Estimates, from a fitted model

Columns: ML-estimated bandgap [eV]; ML-estimated high-frequency dielectric constant
Zn2SnSe4 = 1.77 6.9
Ge₀.₂₃Pb₀.₇₇Se = 0.33 20
Ba₂SmInTe₀.₄Se₄.₆ (Cmc2₁, No. 36) = 2.15 6.1
Zn₀.₉₉Al₀.₀₁As₀.₀₁S₀.₉₉ = 3.57 5.2
AgRb₃TiSe₄ = 1.98 4.3
Rb₃La₀.₉₅Tb₀.₀₅Br₆ (Fm-3m, No. 225) = 5.15 2.6
CsBaCO₃F = 6.13 2.6
AgGa₀.₅₄In₀.₄₆Te₂ = 1.14 9
Mg2HISe = 3.41 4.8
Li₂BaTa₂O₇ = 3.82 4.2
CdHg₃(SCl₂)₂ = 2.68 4.4
Zn₀.₇Cd₀.₃O = 2.67 4.1
Ba₂CrIrO₆ = 0.26 9
Ba₂MnSO₆ = 4.21 3.3
Rb₅GeSb₃ = 0.86 6.9
CaAl₂EuS₅ = 2.73 4.5
Na₄Ti₇O₁₆ = 3.45 4.1
LaMgClO2 = 5.85 3.9
TlSiBi5S2O16 = 3.42 4.4
NaYb₀.₈Tm₀.₂S₂ = 2.67 4.7
CsPO₄ = 5.73 2.2
TmTaO₄ = 5.08 4.3
Hf₀.₈Zr₀.₂F₄ = 8.48 2.4
Ca₁.₂₃La₀.₀₃₀₆Pr₀.₀₀₅₂F₁.₇₇ = 3.23 2.6
BaAgSbSe₃ = 1.57 8
CaSnHgSe₄ = 1.91 7.1
La₂FePbO₆ = 1.41 5.8
Ga1.7Cu0.3Se2.2 = 1.88 7.0
Cs₆SI₄ = 3.83 3.1
Ce₆Sb₂Te₉S₃ = 0.75 13
Al₀.₈In₀.₂Sb₀.₈₈₇P₀.₁₁₃ = 1.42 11
AgZn₂AlTe₃.₂Cu₀.₈ (I-42m, No. 121) = 1.92 7.5